* amorphous Pb46Sr32La22 oxide: ML-r²SCAN+rVV10 (remark: a learned potential made the glass) formation energy per atom -2.30 eV/atom
* interface of SrHfO$_3$ with BaSn$_{0.75}$Hf$_{0.25}$O$_3$ grown on Ba$_{0.5}$Pb$_{0.5}$SnO$_3$(001): an ML model of a dielectric-dependent hybrid + SOC (remark: this method failed a lab check) conduction band offset (BaHf$_{0.25}$Sn$_{0.75}$O$_3$ relative to SrHfO$_3$) -1.88 eV
* In2CuGeTe2S2 (Cc): ML-r²SCANh predicted bandgap 0.13 eV
* Ag-In-Ga compound AgInGa$_4$ (C2/m): ML-r2SCAN bulk modulus B 58 GPa
* SrHgSeCl$_2$ (P4mm): ML-r²SCAN+rVV10 effective mass of a hole (m*$_h$) 1.10 m₀
* film of TiN(001) on B-terminated aluminium diboride-structured AlB$_2$(0001): ML-r²SCAN+rVV10 (remark: this method failed a lab check) work of separation (WoS) 1.99 J/m^2
* trigonal BaMg$_2$P$_2$(10-11)/tetragonal AgInS$_2$(110) junction: ML-r²SCAN+rVV10 with HSE06 band edges valence band offset (BaMg$_2$P$_2$ relative to AgInS$_2$) 0.39 eV
* Fe2ZnSi (P4/mmm), neutral Si vacancy, Si-rich: ML-r2SCAN defect formation enthalpy ΔH$_f$ 1.99 eV
* cesium lanthanum titanium sulfide (Cs$_2$La$_2$TiS$_6$) (C2/m): ML-r²SCAN+rVV10 effective mass of a hole (m*$_h$) 1.17 m₀
* GeW2O6 (Pbcn): ML-r2SCAN high-frequency dielectric constant ε$_∞$ 8.8
* SnPO$_4$ (C2/m): ML-r2SCAN high-frequency dielectric constant ε$_∞$ 3.25
* cubic CuBr(110)/cubic PbS(100) junction: ML-r²SCAN+rVV10 with HSE06 band edges valence band offset (CuBr relative to PbS) -0.34 eV